Estimated by a model fitted to DFT

K2Te(111) [Fm-3m] deposited on GeO2(10-10) [P3_121] | ML-predicted r2SCAN+rVV10 | ideal work of separation 1.13 J/m^2
P6/mmm ThNi2(0001) on P-3m1 Zr5Te6(10-10) | ML-predicted r2SCAN+rVV10 | ideal work of separation 2.66 J/m^2
P63/mmc NiSb(10-11) on P4/nmm LaCuOSe(102) | ML-predicted r2SCAN+rVV10 (remark: this method failed a lab check: work of separation) | ideal work of separation 1.41 J/m^2
I41/amd WB(001) on P-62m Pt2Ge(10-10) | ML-predicted r2SCAN+rVV10 | ideal work of separation 3.58 J/m^2
LaZn5(0001) [P6/mmm] deposited on Dy(0001) [P6_3/mmc] | ML-predicted r2SCAN+rVV10 | ideal work of separation 2.74 J/m^2
I4/mmm NbPd3(112) on P6/mmm LaZn5(0001) | ML-predicted r2SCAN+rVV10 | ideal work of separation 3.5 J/m^2
Nb5Si3(101) [I4/mcm] deposited on Zr3Al3C5(0001) [P6_3/mmc] | ML-predicted r2SCAN+rVV10 | ideal work of separation 2.82 J/m^2
Ag3Sn(001) [Pmmn] deposited on Pt(100) [Fm-3m] | ML-predicted r2SCAN+rVV10 | ideal work of separation 3.19 J/m^2
Hf(10-11) [P6_3/mmc] deposited on Ru(10-11) [P6_3/mmc] | ML-predicted r2SCAN+rVV10 | ideal work of separation 5.64 J/m^2
Au(111) coating on CaMoO4(112) | ML-predicted r2SCAN+rVV10 (remark: this method failed a lab check: a work of adhesion's change between two substrates) | ideal work of separation 0.45 J/m^2
Zr3AlN(010) [Cmcm] deposited on TiO2(110) [P4_2/mnm] | ML-predicted r2SCAN+rVV10 (remark: this method failed a lab check: work of separation) | ideal work of separation 3.68 J/m^2
PtCoO2(0001) [R-3m] deposited on Cu3TaSe4(110) [P-43m] | ML-predicted r2SCAN+rVV10 (remark: this method failed a lab check: work of separation) | ideal work of separation 2.12 J/m^2
Pm-3m NbIr3(110) on P63/mmc Ti2AlC(0001) | ML-predicted r2SCAN+rVV10 | ideal work of separation 6.17 J/m^2
Cu(001) coating on Mo2B(101) | ML-predicted r2SCAN+rVV10 (remark: this method has passed no lab check, and failed one on pairs that react) | ideal work of separation 3.73 J/m^2
Ta4N5(100) [I4/m] deposited on TaAs2(20-1) [C2/m] | ML-predicted r2SCAN+rVV10 | ideal work of separation 2.11 J/m^2
YCu5(11-21) [P6/mmm] deposited on HfB2(0001) [P6/mmm] | ML-predicted r2SCAN+rVV10 | ideal work of separation 4.14 J/m^2
TiTe2(0001) [P-3m1] deposited on BaAl2O4(0001) [P6_322] | ML-predicted r2SCAN+rVV10 (remark: this method failed a lab check: work of separation) | ideal work of separation 0.36 J/m^2
P63/mmc Ru(0001) on P4132 Mo3Al2C(100) | ML-predicted r2SCAN+rVV10 | ideal work of separation 4.62 J/m^2
CuS(0001) [P6_3/mmc] deposited on PdCu3(111) [Pm-3m] | ML-predicted r2SCAN+rVV10 | ideal work of separation 1.95 J/m^2
PrCd(110) [Pm-3m] deposited on CoGe2(201) [Cmce] | ML-predicted r2SCAN+rVV10 | ideal work of separation 2.48 J/m^2
CaPtF6(11-20) [R-3] deposited on CaSnF6(11-20) [R-3] | ML-predicted r2SCAN+rVV10 | ideal work of separation 1.22 J/m^2
Ti2InN(0001) [P6_3/mmc] deposited on LaAlO3(10-11) [R-3c] | ML-predicted r2SCAN+rVV10 (remark: this method failed a lab check: work of separation) | ideal work of separation 1.95 J/m^2
Al(001) coating on Y2SiO5(001) | ML-predicted r2SCAN+rVV10 (remark: this method failed a lab check: a work of adhesion's change between two substrates) | ideal work of separation 0.91 J/m^2
AgScO2(01-12) [R-3m] deposited on SnSe2(0001) [P-3m1] | ML-predicted r2SCAN+rVV10 | ideal work of separation 0.46 J/m^2
Ti3Al(20-21) [P6_3/mmc] deposited on Pd4Se(100) [P-42_1c] | ML-predicted r2SCAN+rVV10 | ideal work of separation 5.06 J/m^2
Pm-3n Nb3Sn(110) on I-42d CuGaS2(110) | ML-predicted r2SCAN+rVV10 (remark: this method failed a lab check: work of separation) | ideal work of separation 3.11 J/m^2
LaCuO3(01-12) [R-3c] deposited on YSi2(10-10) [P6/mmm] | ML-predicted r2SCAN+rVV10 | ideal work of separation 5.44 J/m^2
Imm2 Cu2SnTe3(101) on P63/mmc Na3P(0001) | ML-predicted r2SCAN+rVV10 (remark: this method failed a lab check: work of separation) | ideal work of separation 0.69 J/m^2
Y(0001) coating on Na2O(111) | ML-predicted r2SCAN+rVV10 (remark: this method failed a lab check: a work of adhesion's change between two substrates) | ideal work of separation 0.67 J/m^2
Nb(110) coating on SnO2(101) | ML-predicted r2SCAN+rVV10 (remark: this method failed a lab check: a work of adhesion's change between two substrates) | ideal work of separation 4.03 J/m^2
BaCO3(101) [Pnma] deposited on ZnO(11-20) [P6_3mc] | ML-predicted r2SCAN+rVV10 | ideal work of separation 0.72 J/m^2
P6/mmm YB2(11-20) on P4/mmm MnAl(201) | ML-predicted r2SCAN+rVV10 | ideal work of separation 2.99 J/m^2